Estimated by a model fitted to DFT

estimated r2SCAN+rVV10 gives Nb3Sn(110) deposited on Cu2GeS3(010) (remark: this method failed a lab check: work of separation) a work per unit area to separate the interface into two free surfaces of 3.74 J/m2.
estimated r2SCAN+rVV10 gives Al(100) deposited on NiO(100) (remark: this method failed a lab check: work of separation) a work per unit area to separate the interface into two free surfaces of 1.23 J/m2.